Machine-learning estimates, not calculations

Q: What does ML-predicted r2SCAN+rVV10 give for Ni2B(112) covered by Cd(0001) (remark: this method has passed no lab check, and failed one on pairs that react)?
A: The work of separation is 2.47 J/m².

Task: estimate the ML-predicted r2SCAN+rVV10 result for Ir2P(110)/Mg2Si(110) (remark: this method failed a lab check: work of separation).
Answer: work of separation 3 J/m²

Task: estimate the ML-predicted r2SCAN+rVV10 result for TiB2(10-11)/HfSi(001).
Answer: work of separation 2.76 J/m²

Task: estimate the ML-predicted r2SCAN+rVV10 result for YGa2(10-11)/HoTl(110).
Answer: work of separation 1.94 J/m²

Task: estimate the ML-predicted r2SCAN+rVV10 result for P-3m1 Zr5Te6(11-20) on P4/mbm Hf3Si2(110).
Answer: work of separation 2.76 J/m²

Q: What does ML-predicted r2SCAN+rVV10 give for Nb2O5(001)/Te3SeO8(001)?
A: The work of separation is 0.74 J/m².

Q: What does ML-predicted r2SCAN+rVV10 give for ZrTe(10-11)/B6P(10-11) (remark: this method failed a lab check: work of separation)?
A: The work of separation is 3.1 J/m².

Q: What does ML-predicted r2SCAN+rVV10 give for NiB(010)/WC(10-11)?
A: The work of separation is 3.78 J/m².

Q: What does ML-predicted r2SCAN+rVV10 give for Ba3P4(110)/ZnRh2O4(100)?
A: The work of separation is 2.37 J/m².

Task: estimate the ML-predicted r2SCAN+rVV10 result for ZrN(100)/Nb4AlC3(0001).
Answer: work of separation 2.45 J/m²

Q: What does ML-predicted r2SCAN+rVV10 give for P63/mcm Sc5Ge3(0001) on Fm-3m PtIn2(111)?
A: The work of separation is 2.73 J/m².

Q: What does ML-predicted r2SCAN+rVV10 give for Pd3Sn(111)/Fe(100)?
A: The work of separation is 3.2 J/m².

Q: What does ML-predicted r2SCAN+rVV10 give for Nb3Se4(10-10)/Sb2Se3(100) (remark: this method failed a lab check: work of separation)?
A: The work of separation is 0.86 J/m².

Task: estimate the ML-predicted r2SCAN+rVV10 result for P63/mmc Nb2AlC(0001) on F-43m ZnS(110) (remark: this method failed a lab check: work of separation).
Answer: work of separation 2.89 J/m²

Task: estimate the ML-predicted r2SCAN+rVV10 result for P6222 NbSi2(10-11) on P4132 Nb3Al2C(100).
Answer: work of separation 3.74 J/m²

Q: What does ML-predicted r2SCAN+rVV10 give for TaS2(0001)/Pd(100)?
A: The work of separation is 2.02 J/m².